A fitted model's guesses for known or invented materials (not simulated directly)

Ba₃SrPtBi₂ (#71) / ML-r2SCAN+rVV10 (remark: without LO-TO splitting) / top optical phonon: 157 cm⁻¹
SrGd₂SnO₆ (#148) / ML-r²SCAN (remark: without LO-TO splitting) / top optical phonon: 630 cm⁻¹
LiGeTe₂ (#2) / ML-r2SCAN+rVV10 (remark: without LO-TO splitting) / top optical phonon: 302 cm⁻¹
CsCO₂N₄ (#15) / ML-r²SCAN (remark: without LO-TO splitting) / top optical phonon: 1619 cm⁻¹
Rb₂Ca₄CrSb₂Se₃ (#1) / ML-r2SCAN+rVV10 (remark: without LO-TO splitting) / top optical phonon: 250 cm⁻¹
Mg₃TaCdBiS₂O₁₀ (#5) / ML-r2SCANh (remark: without LO-TO splitting) / top optical phonon: 969 cm⁻¹
CsMg₄BiSb₂ (#123) / ML-r²SCAN (remark: without LO-TO splitting) / top optical phonon: 274 cm⁻¹
CoNi₇ (#225) / ML-r²SCAN (remark: without LO-TO splitting) / top optical phonon: 296 cm⁻¹
Sn₇Si₃O₂₀ (#65) / ML-r²SCAN (remark: without LO-TO splitting) / top optical phonon: 881 cm⁻¹
AlNi2Ge2 (I4/mmm) / ML-r²SCAN (remark: without LO-TO splitting) / top optical phonon: 312 cm⁻¹
La₃FeO₆ (#9) / ML-r2SCAN+rVV10 (remark: without LO-TO splitting) / top optical phonon: 646 cm⁻¹
SeS₇O₂₄ (#14) / ML-r²SCAN (remark: without LO-TO splitting) / top optical phonon: 1486 cm⁻¹
Y₈RhAg₂ (#12) / ML-r²SCAN (remark: without LO-TO splitting) / top optical phonon: 181 cm⁻¹
Al₈Cr₃O₁₅ (#10) / ML-r2SCAN+U (remark: without LO-TO splitting) / top optical phonon: 892 cm⁻¹
DyNi₄Cd (#216) / ML-r²SCAN (remark: without LO-TO splitting) / top optical phonon: 299 cm⁻¹
Li₄CrMo₇O₂₆ (#2) / ML-r²SCAN (remark: without LO-TO splitting) / top optical phonon: 1025 cm⁻¹
RaSrTe2Se (R3) / ML-r2SCAN+rVV10 (remark: without LO-TO splitting) / top optical phonon: 162 cm⁻¹
RbNbB2O6 (Pmn21) / ML-r²SCAN (remark: without LO-TO splitting) / top optical phonon: 1502 cm⁻¹
Y₈CN₃ (#166) / ML-r2SCAN+rVV10 (remark: without LO-TO splitting) / top optical phonon: 459 cm⁻¹
Ti₈TaC₄ (#87) / ML-r²SCAN (remark: without LO-TO splitting) / top optical phonon: 660 cm⁻¹
K₄SnP₁₆ (#33) / ML-r²SCAN (remark: without LO-TO splitting) / top optical phonon: 487 cm⁻¹
CaMg₂Se₃ (#82) / ML-r²SCAN (remark: without LO-TO splitting) / top optical phonon: 299 cm⁻¹
NdB₆ (#221) / ML-r²SCAN (remark: without LO-TO splitting) / top optical phonon: 1302 cm⁻¹
Ni₂GePtSeO₉ (#15) / ML-r2SCAN+U (remark: without LO-TO splitting) / top optical phonon: 745 cm⁻¹
BeO (P42/mnm) / ML-r²SCAN (remark: without LO-TO splitting) / top optical phonon: 942 cm⁻¹
SF₄ (#19) / ML-r2SCAN+rVV10 (remark: without LO-TO splitting) / top optical phonon: 929 cm⁻¹
Cs₄Ga₃Si₃Se₁₂I (#218) / ML-r²SCAN (remark: without LO-TO splitting) / top optical phonon: 435 cm⁻¹
KSr₆Sn₂ (#62) / ML-r²SCAN (remark: without LO-TO splitting) / top optical phonon: 144 cm⁻¹
LaBi₃O₆ (#139) / ML-r²SCAN (remark: without LO-TO splitting) / top optical phonon: 568 cm⁻¹
SrCaU₂O₈ (#11) / ML-r2SCAN+rVV10 (remark: without LO-TO splitting) / top optical phonon: 773 cm⁻¹
K3Y2PuS6 (C2/m) / ML-r²SCAN (remark: without LO-TO splitting) / top optical phonon: 279 cm⁻¹
Ta₁₄S₅ (#62) / ML-r²SCAN (remark: without LO-TO splitting) / top optical phonon: 403 cm⁻¹